Predictions of a model fitted to DFT for known or invented materials (not simulated directly)

Formula & Functional & Free energy of segregation to grain boundaries [eV] \\
\hline
Bi in the Pd matrix (T = 650 K) & ML-r2SCAN meta-GGA & -0.40 \\
Na in the Ag matrix (T = 600 K) & ML-r2SCAN meta-GGA & -0.25 \\
P in Ni at 900 K & ML-r2SCAN meta-GGA & -1.00 \\
Hg in the Au matrix (T = 900 K) & ML-r2SCAN meta-GGA & -0.25 \\
W in the Al matrix (T = 700 K) & ML-r2SCAN meta-GGA & -0.35 \\
Sn in the Cu matrix (T = 800 K) & ML-r2SCAN meta-GGA & -0.60 \\
Mg in Cu at 900 K & ML-r2SCAN meta-GGA & -0.44 \\
Zn in the Co matrix (T = 750 K) & ML-r2SCAN meta-GGA & -0.16 \\
In in the Ir matrix (T = 600 K) & ML-r2SCAN meta-GGA & -0.80 \\
As in the Cu matrix (T = 900 K) & ML-r2SCAN meta-GGA & -0.58 \\
La in the Al matrix (T = 500 K) & ML-r2SCAN meta-GGA & -1.82 \\
O in Ti at 450 K & ML-r2SCAN meta-GGA & -0.12 \\
Hg in the W matrix (T = 400 K) & ML-r2SCAN meta-GGA & -1.79 \\
Y in the Ru matrix (T = 550 K) & ML-r2SCAN meta-GGA & -1.13 \\
Tc in the Ti matrix (T = 400 K) & ML-r2SCAN meta-GGA & -0.43 \\
Hg in the Pt matrix (T = 550 K) & ML-r2SCAN meta-GGA & -0.35 \\
C in the Ni matrix (T = 600 K) & ML-r2SCAN meta-GGA & -0.81 \\
potassium in hexagonal close-packed cobalt at 750 K & ML-r2SCAN meta-GGA & -1.73 \\
Ca in Ni at 600 K & ML-r2SCAN meta-GGA & -1.62 \\
Cd in Ni at 700 K & ML-r2SCAN meta-GGA & -0.72 \\
Si in the Pd matrix (T = 650 K) & ML-r2SCAN meta-GGA & -0.93 \\
I in the Cu matrix (T = 750 K) & ML-r2SCAN meta-GGA & -1.27 \\
O in the Ir matrix (T = 450 K) & ML-r2SCAN meta-GGA & -1.44 \\
O in the Au matrix (T = 700 K) & ML-r2SCAN meta-GGA & -0.36 \\